However they are worded, all statements below give machine-learned estimates of the named method's results, not calculations or measurements. Some random noise has been added.

The predicted binding energy (positive if they attract) (between neutral defects) for a Cd-vacancy complex (CdSi–VSi) in elemental silicon, using ML-hybrid DFT (HSE06), is about 2.69 eV.
As for the dopant-decorated vacancy Al3V in diamond cubic Si (Fd-3m, #227) with one Au atom in an interstitial position attached, the interstitial trapping energy (energy before capture minus energy after, neutral charge states throughout) with ML-hybrid DFT (HSE06) comes out at about 5.0 eV.
ML-hybrid DFT (HSE06) | a Li substitutional neighboring an Ag substitutional (Li$_\text{Si}$–Ag$_\text{Si}$) in Si | binding energy E$_{b}$ for neutral pair from neutral constituents (energy released on pairing) | 2.2 eV
The ML-hybrid DFT (HSE06) data give the binding energy of the complex (neutral pair from neutral constituents, positive means attraction) for a complex of a substitutional Y atom and Mo at an interstitial site in diamond cubic Si (Fd-3m) as about 1.89 eV.
Entry for the defect in silicon-I made by adding interstitial Co to a vacancy with four Bi on neighbouring lattice sites (remark: all defects neutral): ML-hybrid DFT (HSE06) interstitial-to-cluster binding energy = 0.8 eV.
System: a monovacancy with one P substituted in its first shell in diamond-cubic germanium with a single C interstitial attached (remark: all defects neutral); functional: ML-hybrid DFT (HSE06); interstitial trapping energy: about 3.7 eV.
What does ML-hybrid DFT (HSE06) give for the E_bind for neutral pair from neutral constituents (positive if bound) of the silver-cobalt pair (Ag_{i}–Co_{Ge}) in germanium? 1.1 eV.
Note that the ML-hybrid DFT (HSE06) complex binding energy (neutral defects, energy cost of separating the pair) for the O-Ca pair (O_Ge–Ca_Ge) in Ge is 3.2 eV.
With ML-hybrid DFT (HSE06), the E_bind (neutral defects, positive = bound) for the Li-W pair (Li_i–W_Si) in Si is 1.5 eV.
The table lists the ML-hybrid DFT (HSE06) sequential binding energy (energy with which the preformed neutral cluster holds one further neutral interstitial) for the dopant-decorated vacancy BV in diamond cubic Si (Fd-3m) after capturing an extra Zr atom between lattice sites as 4.50 eV.
Going by ML-hybrid DFT (HSE06), the interstitial trapping energy (energy before capture minus energy after, neutral charge states throughout) for an interstitial Zn atom bound to a vacancy with three Se on neighbouring lattice sites in Ge should be 2.3 eV.
This section concerns Be on Si's site next to Pd on Ge's site in zinc-blende SiGe (F-43m, an ordered alloy), whose binding energy Eb (energy cost of separating the pair) for neutral pair from neutral constituents in ML-hybrid DFT (HSE06) is 0.44 eV.
The ML-hybrid DFT (HSE06) value of the binding energy (positive if they attract) (between neutral defects) for Nb on Ge's site next to Se on Ge's site in zinc-blende SiGe (F-43m, an ordered alloy) is about 0.9 eV.
What does ML-hybrid DFT (HSE06) give for the vacancy-dopant cluster binding energy (amount by which the neutral cluster lies below all its isolated neutral parts) of the NGa3V complex in diamond cubic Si (Fd-3m)? 6.18 eV.
For reference, the ML-hybrid DFT (HSE06) neutral-interstitial binding energy for the defect in diamond cubic Si (Fd-3m, No. 227) made by adding the Mo interstitial to a complex of one vacancy and two C on adjoining lattice sites is 3.7 eV.
Modelling a defect pair of O on the Ge site and the C interstitial in zinc blende Si0.5Ge0.5 (atomically ordered alloy) with ML-hybrid DFT (HSE06), one finds that the E_bind for neutral defects (positive if bound) is 2.8 eV.
Based on ML-hybrid DFT (HSE06), the interstitial-to-cluster binding energy for interstitial Cl bound to a monovacancy with two Se substituted in its first shell in diamond cubic Si (Fd-3m) (remark: all defects neutral) is estimated at 3.9 eV.
For interstitial B bound to the B2V complex in diamond cubic Si (Fd-3m) (remark: all defects neutral), the incremental interstitial binding energy at the ML-hybrid DFT (HSE06) level of theory is 5.49 eV.
